Surrogate-model predictions

Formula	Method	Remark	Work of separation W_sep [J/m^2]
RbI(100)/Li3P(0001) interface	ML-estimated r2SCAN+rVV10	-	0.27
lithiophosphate-structured Li3PO4(010) covered by Ca(111)	ML-estimated r2SCAN+rVV10	this method failed a lab check: a work of adhesion's change between two substrates	0.59